compound	symmetry	theory	predicted bandgap energy [eV]
PdCu6La2	#38	ML-r²SCAN	0.00
GaTi3Sb4	#221	ML-r²SCAN	0.00
Mn15V7W7Br35O16	Pmn21	ML-r2SCAN+U	1.81
MnGaSe3	#62	ML-LDA	0.00